Estimated by a model fitted to DFT

compound	functional	remark	separation work [J m-2]
Fm-3m Rh(100) on P4/nmm InBi(001)	surrogate r2SCAN+rVV10	-	2.8
P-421c Pd4Se(100) on Cmc21 Bi2GeO5(110)	surrogate r2SCAN+rVV10	this method failed a lab check: work of separation	1.5
cubic NiMnSb(111)/cubic VN(100) interface	surrogate r2SCAN+rVV10	-	2.6
scheelite CaWO4(001)/rock-salt HoN(100) interface	surrogate r2SCAN+rVV10	-	0.8
cubic LaNi2(100)/Pu2C3-type Y2C3(100) interface	surrogate r2SCAN+rVV10	-	2.3
fcc Pd(110)/hexagonal Cr2AlC(0001) interface	surrogate r2SCAN+rVV10	-	5
Pm-3m VRh3(100) on Pm-3m TmIn3(110)	surrogate r2SCAN+rVV10	-	3.4
tetragonal MnGa(001)/monoclinic Hf2Te(001) interface	surrogate r2SCAN+rVV10	-	2
P63/mmc Be(10-11) on Im-3m W(110)	surrogate r2SCAN+rVV10	-	4.8
cubic LaZn(111)/orthorhombic Al4CO4(110) interface	surrogate r2SCAN+rVV10	this method failed a lab check: work of separation	1.9
monoclinic Pd5B2(100)/perovskite YScO3(110) interface	surrogate r2SCAN+rVV10	this method failed a lab check: work of separation	1.5
Fm-3m Co(100) on P-3m1 SnS2(0001)	surrogate r2SCAN+rVV10	this method failed a lab check: work of separation	2.5